According to ML-r2SCAN meta-GGA, CrThO4(IO3)2 (R-3m) has an electron effective mass m* of 8.2 m_e.
According to ML-r2SCAN+rVV10, Li₂ZnSnSe₄ (I4̄2m) has an electron effective mass m* of 0.247 m_e.
At the ML-r2SCAN+U level, CaMnO(SeO3) (R-3) shows an electron effective mass m* of 2.72 m_e.
At the ML-r2SCAN+rVV10 level, H₂₅Pt₈C₁₂SO₄ (P1) shows an electron effective mass m* of 1.52 m_e.
At the ML-r2SCAN+U level, Na₆NiF₈ (Fm3̄m) shows an electron effective mass m* of 8.2 m_e.
According to ML-r2SCAN+U, Na2FeW2O8 (P-1) has an electron effective mass m* of 6.7 m_e.
At the ML-r2SCAN+U level, Co₂(AsO₄)(OH) (Pnnm) shows an electron effective mass m* of 0.46 m_e.
At the ML-r2SCAN+rVV10 level, Zn2I5Cl (P21/m) shows an electron effective mass m* of 1.15 m_e.
According to ML-r2SCAN+U, Na₅Ni₃Sn₂O₁₀ (P1̄) has an electron effective mass m* of 4.5 m_e.
According to ML-r2SCAN+rVV10, BaSr₄Ca₃Bi₂Se₅ (I4̄2d) has an electron effective mass m* of 0.45 m_e.
According to ML-r2SCAN+U, Ba3CrSn2O9 (C2/m) has an electron effective mass m* of 5.2 m_e.
According to ML-r2SCAN+rVV10, Ra₂BeZrS₅ (Cmc2₁) has an electron effective mass m* of 0.61 m_e.